Rough figures, taken from calculations and perturbed at random

monoclinic ZrO2, interstitial H beside Al in place of one Zr atom by approximate HSE06 → binding energy for all-neutral constituents 4.54 eV
β-Si3N4, Hf_Si-V_N pair by approximate HSE06 → pair binding energy at total charge 0 2.14 eV
monoclinic HfO2, Sn on Hf's site next to Sn on Hf's site by approximate HSE06 (remark: some electrons of Sn_Hf–Sn_Hf(-4) may be the host's own; the host may rearrange around Sn_Hf–Sn_Hf(-4)) → complex binding energy for total charge -4 -0.42 eV
α-Al2O3, single Ca atom replacing Al next to an interstitial Cu atom by approximate HSE06 → neutral-state association energy 6.75 eV
diamond cubic Si (Fd-3m), complex of substitutional Al on the Si site and the In-on-Si substitution at nearest-neighbour separation by approximate HSE06 → equilibrium binding energy at the conduction band's bottom -0.21 eV
α-quartz SiO2, extra, interstitial Li atom beside Sn on the Si site by approximate HSE06 → binding energy of the neutral pair 2.8 eV
4H-SiC, substitutional N on the C site with the P_Si substitutional defect as its nearest neighbour by approximate HSE06 → energy released by the reaction N_C(+1) + P_Si(+1) + 2 e⁻ → N_C–P_Si(0) 1.22 eV
beta-Ga2O3 (C2/m), extra, interstitial O atom next to an O atom at an interstitial site by approximate HSE06 → energy gain upon O_i(0) + O_i(0) → O_i–O_i(0) -0.28 eV